According to ML-r2SCAN+U shifted to the HSE06 gap, CeU₄Ir₃Br₁₈Cl₆ in P6̄ has a refractive index n in the crystallographic c direction at λ = 589 nm of 2.20. According to ML-r2SCAN+rVV10 shifted to the HSE06 gap, Na₂MgCaBr₆ in R3 has a refractive index n in the crystallographic c direction at λ = 589 nm of 1.79.